# Approximate values from a learned model for real and hypothetical materials

* amorphous Si0.8Be0.2O1.8 on monolayer MoTe2: ML-r2SCAN with hybrid band edges (remark: a learned potential made the glass; this method failed a lab check) electron tunneling barrier 2.44 eV
* ZrTi3Nb2Ge3C2 in P63/mmc, (10-10) surface: ML-DFT (r2SCAN) specific surface energy 1.90 J/m²
* K3AuSe2(10-14) surface in R-3c, from the bulk band edges: ML-r2SCAN+rVV10 E_vac − E_VBM 3.68 eV
* Sr2SiO4 in P21/c: ML-DFT (r2SCAN) ε∞ (r2SCAN) 3.05
* TlGeSe3 in P21/c, V_Ge migration, ion charge: 2, path: the easiest: ML-HSE06 on a learned potential's paths diffusion barrier 0.93 eV
* hexagonal K3Bi(10-10)/monoclinic Ni3Sn4(20-1): ML-r2SCAN+rVV10 (remark: this method failed a lab check) ideal work of separation (W_sep) 0.81 J/m²
* Ra3(AsO4)2 in R-3m: ML-DFT (r2SCAN) average lattice thermal conductivity κL at 300 K without isotope scattering (Boltzmann transport equation, r2SCAN) 1.23 W/m-K
* a-Ge44Si13Se43 (at.%): ML-r2SCAN+rVV10 (remark: a learned potential made the glass) density 4.43 g/cc
* ordered Cd0.75Hg0.25Se(1 1 0) surface in P-43m: ML-r2SCAN+rVV10 specific surface energy 0.44 J/m²
* lithium arsenate(1 0 0) surface in C2/c: ML-r2SCAN+U+rVV10 E_vac − E_VBM 6.53 eV
* Sn7HfO16 in Immm: an ML model of an optimally tuned hybrid with spin-orbit coupling estimated energy band gap 3.92 eV
* In32P31O in P-43m, (211) surface: ML-r2SCAN+rVV10 specific surface energy 0.97 J/m²
* hexagonal MoSe2(0001)/cubic NiAl(110): ML-r2SCAN+rVV10 (remark: this method failed a lab check) ideal work of separation (W_sep) 0.70 J/m²
* Cs3FeI3Br2F in P1: ML-PBEsol+U static dielectric constant 7.2
* BaCuMg2S4 in Cmcm: ML-r2SCAN+D4 estimated energy band gap 0.00 eV
* Mn in I-43m, dilute Ru solute: ML-DFT (r2SCAN) enthalpy of solution from the pure element -0.70 eV